Calculated results with some random noise added

Within approximate HSE06 hybrid DFT, the C_O–Si_Al complex in corundum (aluminum(III) oxide) is found to have an E_bind for C_O⁺ + Si_Al⁺ → (C_O-Si_Al)²⁺ (energy cost of separating the pair) of 0.53 eV.